# Predictions of a model fitted to DFT for possibly hypothetical materials (not calculations)

When orthorhombic Na<sub>3</sub>AlAs<sub>2</sub> [Ibam] is calculated with ML-r2SCAN+rVV10, the net magnetization is 0.000 μB/atom.
We ran ML-r2SCAN on monoclinic Ca<sub>6</sub>ZrTaIn<sub>4</sub>Ga<sub>6</sub> [P2] and found that its density is 5.46 g cm⁻³.
We ran ML-r2SCAN+rVV10 on Im-3m Nb(100) on P212121 BaGeO3(001) and found that its shortest interatomic distance across the interface is 2.11 angstrom.
When monoclinic Y<sub>2</sub>CdO<sub>4</sub> [C2/m] is calculated with ML-r2SCAN, the stabilisation energy of the electron polaron is 129 meV.
We ran ML-HSE06 on orthorhombic BaSr<sub>3</sub>Y<sub>4</sub>Ag<sub>4</sub>Se<sub>12</sub> [Cmcm] and found that its optical anisotropy Δn is 0.069.
We ran ML-r2SCAN, against HSE06's band edges on a Ni dopant on a Cu site (Ni<sub>Cu</sub>) in rhombohedral InCu<sub>3</sub>HfTeS<sub>3</sub> [R3m] and found that its min(E<sub>T</sub> − E<sub>V</sub>, E<sub>C</sub> − E<sub>T</sub>) for the deepest defect level is 0.54 eV.
When monoclinic MoSeO<sub>4</sub> [Cc] is calculated with ML-r2SCAN + spin-orbit coupling, the r2SCAN E<sub>g</sub> w/ SOC is 1.11 eV.
When trigonal Hg<sub>2</sub>HfS<sub>2</sub> [P-3] is calculated with ML-r2SCAN, the interband contribution to ε<sub>2</sub> at 2 eV is 9.6.